AgThLiTe3 (space group P1); ML-r2SCAN shifted to the HSE06 gap; birefringence at long wavelengths: 0.11
Cu9Ti2Mg (space group R-3m); ML-DFT-r2SCAN; transverse sound speed: 2.8 km/s
RbC4SO3F9 (space group Cc); ML-DFT-r2SCAN; r2SCAN gap without the coupling: 6.2 eV
Sn3Ga4InSc2 (space group P-4m2); ML-DFT-r2SCAN; elastic constant (C44): 21 GPa
CuHfCsB2Se5 (space group R3m); ML-DFT-r2SCAN; distance to the next conduction band: 0.4 eV
AgCsI6 (space group P-1); ML-r2SCAN+rVV10; cohesive energy with spin-orbit coupling: 1.9 eV/atom
CaBi16Ni7O48 (space group C2/m); ML-r2SCAN+U; bulk over shear modulus: 2.1
Ba12Sr3Ca (space group P4/mmm); ML-DFT-r2SCAN; bulk over shear modulus: 1.7
WCr3N (space group Cmcm); ML-DFT-r2SCAN; permittivity at 633 nm (ε2): 32
P212121 As2O5(100) on Fd-3m ZnAl2O4(100); ML-r2SCAN+rVV10 with HSE06 band edges; conduction offset (film less substrate): -2.7 eV
C12H9LiO3S2 (space group P-1); ML-r2SCAN+rVV10 shifted to the HSE06 gap; birefringence at long wavelengths: 0.5
In2Sr2S5 (space group P1); ML-DFT-HSE06; refractive index: 2.2
Ga4Pd8La (space group I4/mmm); ML-DFT-r2SCAN; absorption of a small sphere in water (400 to 700 nm): 18 μm²/μm³
Ga7FeTh2N10 (space group P-4m2); ML-DFT-r2SCAN; Young's modulus: 209 GPa
MnBa2Ni3N4 (space group C2/c); ML-DFT-r2SCAN; volume: 16 Å³ per atom
AlCo8Zr3 (space group P3m1); ML-DFT-r2SCAN; cohesive energy: 5.1 eV/atom
Ga2Zn2U (space group I4/mmm); ML-DFT-r2SCAN; Young's modulus: 140 GPa
Mo3TaNb2 (space group I4/m); ML-DFT-r2SCAN; elastic constant (C66): 62 GPa
CoZn4 (space group P3121); ML-DFT-r2SCAN; interband ε2 (0.75 eV): 42
Ra2ZrIn2F14 (space group C2/c); ML-DD-r2SCANH with spin-orbit coupling; excess of the least direct gap over the band gap by DD-r2SCANH: 0.01 eV
ZnAu2F8 (space group P21/c); ML-DFT-r2SCAN; total infrared intensity: 1989 km/mol
KSnMoAsN5O3 (space group P-1); ML-r2SCAN shifted to the HSE06 gap; refractive index at 589 nm: 2.2
Cs4B9S9 (space group P4122), (110) surface, from the bulk band edges; ML-DFT-HSE06; electron affinity: 1.1 eV
In2CaS4 (space group P4_122), Sn(In) defect; ML-DFT-HSE06 (remark: further charges may be stable); transition level below conduction band (0/-1): 0.1 eV
I4/mcm CoSn2(110) on I-42d CuGaTe2(103); ML-r2SCAN+rVV10; shortest distance across: 2.4 Å
KCs2Br5 (space group I4mm); ML-r2SCAN + spin-orbit coupling; valence spin splitting: 1.3 meV
Ga2NiP3 (space group P2_1/c); ML-DFT-r2SCAN; lowest plasma frequency: 1.4 eV
Cd6SiO8 (space group Fm-3m); ML-DFT-r2SCAN; electron density of states mass: 0.21 m_e
HfSnCu (space group Imma); ML-DFT-r2SCAN; interband ε2 (1.5 eV): 24
Al(001) in contact with Mo-terminated SrMoO3(001); ML-r2SCAN+rVV10 (remark: this method failed a lab check); work of adhesion (at most twice the metal's surface energy): 2.0 J/m²
SnNa2F6 (space group P4_2/mnm); ML-r2SCAN+U shifted to the HSE06 gap; birefringence at long wavelengths: 0.010
IrRh3Mg2 (space group P-3m1); ML-DFT-r2SCAN; states at Fermi level with spin-orbit coupling: 0.7 per eV per atom